amorphous Ge19As22Sn6Se53 | ML-r2SCAN+rVV10 (remark: a learned potential made the glass) | E_form -0.1 eV atom⁻¹
AlP0.0625As0.9375/GaP interface on a (110) GaAs substrate | ML-HSE06 + SOC (remark: this method failed a lab check) | conduction-band offset (second layer minus the first layer) 0.0 eV